crystal & symmetry & case & functional & remark & result \\
\hline
Rb₁₆CuZn₇F₃₂ & Pmmm, #47 & - & ML-r²SCAN0 & - & formation energy from the elements -2.8 eV per atom \\
Ta₃Mn gate electrode on amorphous Al₂O₃, with 7 interfacial O atoms per nm² & - & - & ML-DFT-r2SCAN & a learned potential made the glass & work of adhesion W_ad for rigid separation 2.1 J/m² \\
Sm₃NbO₄S₃ & Pna2₁, #33 & Nb_Sm defect, under the most favorable growth conditions for the defect & ML-r²SCAN with HSE06 band edges & further charges may be stable & ΔH_f (E_F = E_VBM + E_g/2) 1.3 eV \\
CuIn₂PS₂ & I4̄m2, #119 & O_P defect & ML-r²SCAN with HSE06 band edges & further charges may be stable & transition level ε(1−/0) measured from the VBM 0.9 eV \\
crystalline Ni₃Tc gate electrode on amorphous Al₂O₃, with 7 interfacial O atoms per nm² & - & - & ML-DFT-r2SCAN & a learned potential made the glass; this method failed a lab check & effective work function 6.0 eV \\
Ba₂SiAg₄GeSe₆S₂ & P1̄, #2 & - & ML-DFT-HSE06 & - & high-frequency dielectric constant ε_∞ 6.2 \\
junction between YGa₀.₇₅Sc₀.₂₅O₃ and LaAl₀.₇₅Ga₀.₂₅O₃ on a (001) YGa₀.₇₅Sc₀.₂₅O₃ substrate & - & - & an ML model of a dielectric-dependent hybrid + SOC & this method failed a lab check & conduction band offset (second layer relative to the first layer) -0.7 eV \\
Cd₂LaSbO₆ & P2₁/c, #14 & temperature: 300 & ML-DFT-r2SCAN & - & isotopically pure average lattice thermal conductivity at 300 K (r2SCAN, BTE) 1.9 W m-1 K-1 \\
SrS (100) [Fm3̄m] on a MgSe (100) [Fm3̄m] substrate & - & - & ML-r²SCAN+rVV10 & this method failed a lab check & work of separation 0.5 J/m² \\
amorphous Al39Si27Ca19B15 oxide & - & - & ML-r²SCAN with HSE06's shift & a learned potential made the glass; this method failed a lab check & estimated band gap energy by the Tauc method 6.4 eV \\
ordered Hf₀.₅Ti₀.₅Ga₂ & P6/mmm, #191 & (101̄2) facet & ML-DFT-r2SCAN & - & E_ad of N using r²SCAN -1.3 eV \\
CdZnTe₂ (100) [P4̄m2] [zincblende (110)]/Ba₂ZrS₄ (001) [I4/mmm] heterojunction & - & - & ML-r²SCAN+rVV10 with HSE06 band edges & - & valence band offset (film relative to the substrate) 0.9 eV \\